For the model, MnTa$_3$Se$_6$ gets an ML-estimated transverse speed of sound of 2.18 km s⁻¹.

Example 2.3. GaGeTe3 has an ML-estimated transverse velocity of 1.64 km s⁻¹.